Neural-network predictions for known or invented materials:

amorphous SiO2–Y2O3–Al2O3 (71 mol% SiO2, 21.3 mol% Y2O3, 7.7 mol% Al2O3) | an ML model of a learned potential | density 3.32 g/cm³
Sc2WO6 (space group P42/mnm), (101) surface, from the bulk band edges | ML-HSE06 | ionization energy 7.72 eV